Machine-learning estimates, not calculations

With ML-HSE06, we obtain for Mn on Al's site next to a vacancy of O in alpha-Al2O3 [R-3c] a charge-neutral pair binding energy of 2.15 eV.